Learned estimates of DFT results for possibly hypothetical materials

At the ML-r2SCAN+rVV10 level, the (10-14) surface of ZnTiN2 (R-3m) shows an ionization potential (IP) of 4.59 eV.
According to ML-r2SCAN+rVV10, the (201) surface of C12H8Cl6O2 (P-1) has an ionization potential (IP) of 6.00 eV.
At the ML-r2SCAN level, the (100) face of monoclinic yttrium oxyorthogermanate (P2$_{1}$/c) shows an ionization potential (IP) of 6.24 eV.
At the ML-LDA level, the (10-1) face of monoclinic Ca$_{5}$SeS$_{4}$ (C2/m) shows an ionization potential (IP) of 5.03 eV.
According to ML-r2SCAN, the (010) face of orthorhombic SiAsBr (Pca2$_{1}$) has an ionization potential (IP) of 6.44 eV.
At the ML-r2SCAN level, the (100) face of orthorhombic La$_{2}$Cu$_{2}$Ge$_{3}$O$_{10}$ (Cmce) shows an ionization potential (IP) of 5.06 eV.
At the ML-r2SCAN level, the (2-1-12) face of trigonal LaFeWO$_{6}$ (P312) shows an ionization potential (IP) of 6.16 eV.
At the ML-r2SCAN level, the (11-20) face of rhombohedral AlSi$_{2}$As (R3m) shows an ionization potential (IP) of 5.21 eV.